Machine-learning estimates, not calculations

With surrogate HSE06, we obtain for Na on Zn's site next to interstitial Ni in ZnTe (F-43m) a fixed-charge binding energy for Na_Zn(-1) + Ni_i(+1) → Na_Zn–Ni_i(0) of 0.59 eV. Calculations on a nearest-neighbor pair of Y substituting for Ga and an Y_Ga substitution in hexagonal GaN with estimated HSE06 yield a binding energy (positive if they attract) (between neutral defects) of -0.11 eV. Calculations on Ta on Hf's site next to Ti on Hf's site in polar orthorhombic HfO2 with surrogate HSE06 yield an association energy for Ta_Hf(+1) + Ti_Hf(0) → Ta_Hf–Ti_Hf(+1) of 0.15 eV. With ML-estimated HSE06, we obtain for Te on As's site next to interstitial Li in zinc-blende GaAs (F-43m) a charge-conserving binding energy for Te_As(+1) + Li_i(+1) → Te_As–Li_i(+2) of -0.34 eV. With ML-predicted HSE06, we obtain for F at a site normally held by O adjacent to an extra C atom between lattice sites in α-quartz SiO2 a binding energy of the pair in charge state +2 of -0.72 eV. Calculations on Mo replacing a Sn atom beside Ga substituting for Sn in litharge-type SnO with ML-HSE06 yield an energy released by the reaction Ga_Sn(-1) + Mo_Sn(+1) → Ga_Sn–Mo_Sn(0) of 0.31 eV. With ML-HSE06, we obtain for the V_Al-V_Al pair in θ-Al2O3 (C2/m) a binding energy of the pair in charge state -4 of -0.66 eV. With ML-HSE06, we obtain for substitutional Ba on the Zr sublattice beside an Al atom occupying a Zr site in zircon, ZrSiO4 a neutral-state association energy of 1.38 eV. With estimated HSE06, we obtain for the Be_B-Sn_B complex in h-BN (P63/mmc) a binding energy, neutral complex from neutral partners of 4.12 eV. Calculations on the C_O-La_Ga complex in β-Ga2O3 with ML-estimated HSE06 yield an energy lowering upon pairing, C_O(+3) + La_Ga(0) → C_O–La_Ga(+3) of 0.34 eV. Calculations on interstitial Be as a nearest neighbour of the O interstitial in germanium with ML-estimated HSE06 yield a Fermi-level-dependent binding energy at the valence band's top of 0.58 eV. With surrogate HSE06, we obtain for the F_P-Nb_In pair in zinc-blende InP (F-43m) a binding energy of the complex formed via F_P(+1) + Nb_In(+1) → F_P–Nb_In(+2) of 0.75 eV. Calculations on Mg replacing an Al atom paired with interstitial Cl in wurtzite AlN with ML-predicted HSE06 yield a stabilization energy of the pair in Mg_Al(0) + Cl_i(+1) → Mg_Al–Cl_i(+1) of 0.78 eV. Calculations on the Pd_C-Sn_C complex in diamond (C) with ML-HSE06 yield a pair binding energy (Pd_C(-1) + Sn_C(0) → Pd_C–Sn_C(-1)) of 0.66 eV. With surrogate HSE06, we obtain for Li on Be's site next to Sr on Be's site in wurtzite BeO a stabilization energy of the pair in Li_Be(0) + Sr_Be(+2) → Li_Be–Sr_Be(+2) of 0.82 eV. Calculations on Ti at a site normally held by Zn directly beside an extra Be atom between lattice sites in zinc-blende ZnSe (F-43m) with surrogate HSE06 yield a fixed-charge binding energy for Ti_Zn(0) + Be_i(+1) → Ti_Zn–Be_i(+1) of 0.43 eV.